Neural-network predictions for known or invented materials (not simulated directly).

Calculations on Ba9Pb3N10 (barium lead nitride) (space group #176) with ML-r2SCAN yield a shear modulus of 21.2 GPa.